Rough figures, taken from calculations and perturbed at random

Formula  Symmetry  Case  Method  Transition level above valence band (+2/+1) [eV]
monoclinic HfO2  P21/c  La on Hf's site next to Nb on Hf's site  approximate HSE06  0.21